# Output of a DFT surrogate for possibly hypothetical materials (not first-principles results)

[an ML model of an optimally tuned hybrid] rhombohedral K3Sc3USe8 (R-3m, No. 166): predicted band gap = 2.15 eV
[ML-HSE] trigonal Y2Ru (P-3m1, No. 164): predicted band gap = 0.00 eV
[ML-HSE] monoclinic RbMn3AlO8 (P21, No. 4): predicted band gap = 3.35 eV
[ML-HSE] triclinic C14H34CuN4O18S2 (P-1, No. 2): predicted band gap = 4.00 eV